Machine-learning estimates for real and hypothetical materials (not calculations):

an ML model of a dielectric-dependent hybrid+SOC run on BaTiO3/PbZrO3 on PbSnO3(001) (remark: this method failed a lab check) finished: electron barrier from the first layer into the second = 0.87 eV
an ML model of a dielectric-dependent hybrid+SOC run on β-Ga2O3/β-(AlxGa1−x)2O3 (x = 0.625) heterostructure on β-AlGaO3(001) (remark: this method failed a lab check) finished: electron barrier from the first layer into the second = 1.21 eV
an ML model of a dielectric-dependent hybrid+SOC run on β-(AlxIn1−x)2O3 (x = 0.75)/β-Al0.75In0.5Ga0.75O3 heterostructure on β-Ga2O3(010) (remark: this method failed a lab check) finished: electron barrier from the first layer into the second = -0.87 eV
an ML model of a dielectric-dependent hybrid+SOC run on β-(AlxIn1−x)2O3 (x = 0.75)/β-Al0.75In0.5Ga0.75O3 heterostructure on β-AlGaO3(−201) (remark: this method failed a lab check) finished: electron barrier from the first layer into the second = -0.83 eV
an ML model of a dielectric-dependent hybrid+SOC run on Ca0.5Pb0.5Zr0.5Sn0.5O3/LaAlxSc1−xO3 (x = 0.25) heterostructure on Ca0.5Pb0.5HfO3(001) (remark: this method failed a lab check) finished: electron barrier from the first layer into the second = 0.97 eV
an ML model of a dielectric-dependent hybrid+SOC run on β-Al1.5In0.25Ga0.25O3/β-AlInxGa1−xO3 (x = 0.25) heterostructure on β-Al0.5In0.25Ga1.25O3(010) (remark: this method failed a lab check) finished: electron barrier from the first layer into the second = -0.35 eV
an ML model of a dielectric-dependent hybrid+SOC run on Ba0.5Pb0.5Ti0.75Ge0.25O3/CaHfO3 heterostructure on GdScO3(001) (remark: this method failed a lab check) finished: electron barrier from the first layer into the second = 2.86 eV
an ML model of a dielectric-dependent hybrid+SOC run on LaxBi1−xLuO3 (x = 0.5)/BiInO3 heterostructure on K0.5Ag0.5Ta0.75Sb0.25O3(001) (remark: this method failed a lab check) finished: electron barrier from the first layer into the second = -0.41 eV
an ML model of a dielectric-dependent hybrid+SOC run on PbTiO3/CaZrO3 heterostructure on BaSn0.25Ti0.75O3(001) (remark: this method failed a lab check) finished: electron barrier from the first layer into the second = 2.26 eV
an ML model of a dielectric-dependent hybrid+SOC run on NaTa0.75Nb0.25O3/BaSnO3 on BaSnO3(001) (remark: this method failed a lab check) finished: electron barrier from the first layer into the second = -0.83 eV
an ML model of a dielectric-dependent hybrid+SOC run on KNbxSb1−xO3 (x = 0.5)/LaAlxGa1−xO3 (x = 0.25) heterostructure on BaZr0.75Ti0.25O3(001) (remark: this method failed a lab check) finished: electron barrier from the first layer into the second = 1.48 eV
an ML model of a dielectric-dependent hybrid+SOC run on YxBi1−xScO3 (x = 0.5)/CaHfxSn1−xO3 (x = 0.25) heterostructure on KNbO3(001) (remark: this method failed a lab check) finished: electron barrier from the first layer into the second = -0.27 eV